Estimates from a network trained on simulations (not simulated directly).

ML-r2SCAN+rVV10 gives amorphous Zn65W23Si12 oxide (remark: a learned potential made the glass) a formation energy of -2.0 eV/atom.
ML-r2SCAN+rVV10 predicts that amorphous Hf0.28Al0.29Lu0.23Zn0.2Ox (remark: a learned potential made the glass) has a formation energy of -3.2 eV/atom.